- amorphous Mg-B alloy (23 at.% B, balance Mg): ML-DFT-r2SCAN (remark: a learned potential made the glass) formation energy relative to the pure elements 0.06 eV/atom
- a-Ge-S-In-Te (39 at.% S, 11 at.% In and 9 at.% Te, balance Ge): ML-r2SCAN+rVV10 (remark: a learned potential made the glass) formation energy relative to the pure elements -0.18 eV/atom
- amorphous P64Bi36 oxide: ML-r2SCAN+rVV10 (remark: a learned potential made the glass) formation energy relative to the pure elements -2.03 eV/atom
- a-Se-Ga-Ge-Sn (24 at.% Ga, 12 at.% Ge and 5 at.% Sn, balance Se): ML-r2SCAN+rVV10 (remark: a learned potential made the glass) formation energy relative to the pure elements -0.45 eV/atom
- amorphous silicon hafnium yttrium oxide (Hf/(Si+Hf+Y) = 0.4, Y/(Si+Hf+Y) = 0.16): ML-r2SCAN+rVV10 (remark: a learned potential made the glass) formation energy relative to the pure elements -3.39 eV/atom
- amorphous Ge69Te17Se14: ML-r2SCAN+rVV10 (remark: a learned potential made the glass) formation energy relative to the pure elements 0.09 eV/atom
- a-SiSe (atomic ratio Si:Se = 30:70): ML-r2SCAN+rVV10 (remark: a learned potential made the glass) formation energy relative to the pure elements -0.36 eV/atom
- amorphous Si62Zn38 oxynitride with 5% N: ML-r2SCAN+rVV10 (remark: a learned potential made the glass) formation energy relative to the pure elements -2.45 eV/atom
- amorphous Al-Ni-Ti alloy (21 at.% Ni and 13 at.% Ti, balance Al): ML-DFT-r2SCAN (remark: a learned potential made the glass) formation energy relative to the pure elements -0.28 eV/atom
- amorphous Ta63Zr21Sc16 oxide: ML-r2SCAN+rVV10 (remark: a learned potential made the glass) formation energy relative to the pure elements -3.27 eV/atom
- a-Te-Se-Ge (35 at.% Se and 24 at.% Ge, balance Te): ML-r2SCAN+rVV10 (remark: a learned potential made the glass) formation energy relative to the pure elements -0.05 eV/atom
- a-SiZrON (23.2 at.% Si, 14.9 at.% Zr, 33.4 at.% O and 28.5 at.% N): ML-r2SCAN+rVV10 (remark: a learned potential made the glass) formation energy relative to the pure elements -2.27 eV/atom